These calculated values have been blurred a little, so none is exact

At the approximate DFT (r2SCAN) level, vacancy-assisted diffusion of substitutional gallium on tin sites in stannic oxide (P4_2/mnm) (rutile, net charge -5) (remark: r2SCAN's barrier changed by -0.32 eV from the smaller supercell to the larger, so it may not be converged in the cell's size; The guest and the vacancy have formal charges of one sign, so they may repel, and be kept together only by the definition) shows an E_m along [0 0 1] of 2.59 eV.

According to approximate DFT (r2SCAN), zinc hopping between interstitial positions in calcium fluoride (Fm-3m) (fluorite-type, net charge 0) has a 3D migration energy barrier E_m of 1.1 eV.